Rough figures, taken from calculations and perturbed at random

alpha-Al2O3, La on the Al sublattice next to Mg substituting for Al
functional: approximate HSE06
binding energy (positive if they attract) (Fermi level at mid-gap): 0.06 eV

HfO2 in Pca21, interstitial Ti atom, q = +4, polar orthorhombic
functional: approximate r2SCAN
activation energy for migration (along [0 0 1]): 2.51 eV

tetragonal SrTiO3, nearest-neighbour configuration of an empty Sr lattice site and a vacancy left by a missing O atom
functional: approximate HSE06
remark: sensitive to the host's soft mode; the perfect host can distort, which the reference lacks; the host may rearrange around v_O–v_Sr(+2); the host may rearrange around v_Sr(0)
binding energy of the pair in charge state +2: 0.21 eV

cuprite Cu2O, V_O defect directly beside N substituting for O
functional: approximate HSE06
E(0/-1) − E_VBM: 0.42 eV

monoclinic ZrO2, substitutional nitrogen on the oxygen sublattice
functional: approximate HSE06
E_C − ε(+2/-1): 3.95 eV

InGaZnO4 in P2/m, tin in place of one gallium atom paired with the gallium vacancy, an ordered alloy
functional: approximate HSE06
remark: the host may rearrange around v_Ga(0); v_Ga can rearrange into a lower defect
equilibrium binding energy at mid-gap: 0.81 eV

zinc-blende GaAs, Zn on Ga's site next to Zn on Ga's site
functional: approximate HSE06
binding energy at E_F = mid-gap: -0.4 eV

4H-SiC, single O interstitial immediately neighbouring one B atom in place of a host Si atom
functional: approximate HSE06
remark: B_Si–O_i can rearrange into a lower defect
transition level for 0/-1 relative to the VBM: 0.69 eV

wurtzite GaN in P63mc, nearest-neighbour configuration of a vacancy on the Ga sublattice and substitutional Ge on the Ga site
functional: approximate HSE06
fixed-charge binding energy (q = -1): 1.02 eV

La2O3, +3 state of the Ga interstitial, hexagonal
functional: approximate r2SCAN
remark: The lowest form's or the saddle's largest moves, in the smaller cell and then in HSE06, add up to over 0.8 Å, so HSE06's value is less sure
migration barrier (within the (0 0 1) plane): 1.05 eV

bixbyite Y2O3, substitutional N on the O site and the Ca-on-Y substitution on neighbouring sites
functional: approximate HSE06
binding energy (positive if they attract) (Ca_Y(-1) + N_O(+3) → Ca_Y–N_O(+2)): 1.54 eV

hafnon (HfSiO4), B on Si's site next to P on Si's site
functional: approximate HSE06
binding energy associated with B_Si(-1) + P_Si(+1) → B_Si–P_Si(0): 0.75 eV

wurtzite AlN, Sc_Al-Y_Al complex
functional: approximate HSE06
binding energy (Fermi level at the conduction band's bottom): 0.23 eV

zinc-blende InP, single In vacancy immediately neighbouring O on the P sublattice
functional: approximate HSE06
remark: O_P–v_In(+2) can rearrange into a lower defect; O_P–v_In can rearrange into a lower defect; the host may rearrange around O_P–v_In(+2)
energy of the +2/0 transition above the valence band top: -0.23 eV

ZnTe in F-43m, chlorine atom occupying a tellurium site paired with a N_Te substitution
functional: approximate HSE06
binding energy of the neutral pair: 3.07 eV

WS2, interstitial Li atom with charge +1, bulk 2H
functional: approximate r2SCAN
migration barrier (within the (0 0 1) plane): 0.27 eV